The numbers that follow are not calculations or measurements: all are machine-learned estimates of what the specified method would give. Some random noise has been added.

The ML-predicted r2SCAN meta-GGA prediction for the segregation energy per dopant atom of one palladium atom in an interstitial position at the interface that Ge(100) forms with HfSi₂ (remark: an idealized interface) is -2.45 eV.
If ML-predicted HSE06 hybrid DFT is used for a Nb–vacancy defect pair (NbZn–VS) in zinc-blende SZn, the resulting E$_{bind}$ (neutral pair from neutral constituents, positive if bound) is 1.33 eV.
The entry for the TiN(001)/CaF₂(110) (fluorite structure) stack with an amount of chlorine equivalent to 1/4 ML between the layers (remark: not checked against measurements) records the ML-predicted r2SCAN meta-GGA work of adhesion (energy per area to part the interface into relaxed surfaces, leaving the impurity where the energy is lower) as 0.4 J m⁻².
For one carbon atom in place of a host Si atom at the plane of contact between NbAu₂ (relaxed from COD 1510446) and Si(111) (remark: an idealized interface), we find the ML-predicted r2SCAN meta-GGA bulk-to-interface segregation energy to be -0.6 eV.
In ML-predicted HSE06 hybrid DFT, the cluster binding energy (isolated neutral vacancy and dopants minus the neutral cluster) associated with the SbAs3V cluster in diamond cubic Si (Fd-3m) is 6.6 eV.
ML-predicted HSE06 hybrid DFT binding energy (neutral pair from neutral constituents, positive = bound) for a defect pair of a tin atom occupying a silicon lattice site and copper at an interstitial site in zinc blende SiGe (#216, compositionally ordered alloy): about 0.2 eV.
Property: pairing energy (neutral pair from neutral constituents, isolated defects minus complex); system: a vacancy of Ge next to Na on Ge's site in diamond-cubic Ge (Fd-3m); ML-predicted HSE06 hybrid DFT value: 2.2 eV.
If ML-predicted r²SCAN+rVV10 is used for W(110) on Nb₂C(0001) (anti-CdI2 structure) with chlorine at 3/4 monolayer coverage between them (remark: this method has passed no lab check, and failed one on pairs that react), the resulting relaxed separation work (lower of the values for leaving the impurity on the film or on the substrate) is 0.6 J m⁻².
At the ML-predicted HSE06 hybrid DFT level, the binding energy of the complex (neutral defects, > 0 is attractive) for a Br atom occupying a Si lattice site next to interstitial Hf in zinc-blende Si₀.₅Ge₀.₅ (compositionally ordered alloy) is 2.2 eV.
Modelling substitutional bismuth on the Si site placed at the TaS₂-on-Si(100) interface (remark: an idealized interface) with ML-predicted r2SCAN meta-GGA, one finds that the interface segregation energy (referenced to the dopant inside the semiconductor, negative if the best interface site attracts it) is -2.05 eV.
The table lists the ML-predicted HSE06 hybrid DFT overall binding energy for a vacancy with two Sn and one Te on neighbouring lattice sites in diamond-cubic Ge (Fd-3m) (remark: all defects neutral) as about 3.53 eV.
Next is a single molybdenum interstitial sitting between the Pd film and the Si(100) surface (remark: an idealized interface), where ML-predicted r2SCAN meta-GGA puts the segregation energy (final minus initial energy as the dopant leaves the semiconductor interior for the best interface site) at -2.0 eV.
Note on niobium at an interstitial site at the interface that Si(111) forms with Re (hcp) (remark: an idealized interface): segregation energy with ML-predicted r2SCAN meta-GGA is -1.4 eV.
Going by ML-predicted r²SCAN+rVV10, the relaxed separation energy per unit area for In(101) on LaGaO₃(120) (orthorhombic perovskite structure) with fluorine at an areal density of 13.5 nm^-2 trapped beneath the film (remark: this method failed a lab check: a work of adhesion's change between two substrates) should be 1.61 J m⁻².
If ML-predicted r²SCAN+rVV10 is used for the Nb(110)-on-HfSi(210) (FeB structure) interface carrying 10.4 fluorine atoms per square nanometre (remark: this method has passed no lab check, and failed one on pairs that react), the resulting work of separation after relaxation is 1.2 J m⁻².
The relaxed adhesion energy (work per area to split the interface, minimized over which surface keeps the impurity) that ML-predicted r²SCAN+rVV10 assigns to Ta(110) bonded to Ti-ended Ti₅Si₃(0001) (Mn5Si3 structure) with hydrogen at an areal density of 5.6 nm^-2 in between (remark: this method has passed no lab check, and failed one on pairs that react) is 3.3 J m⁻².
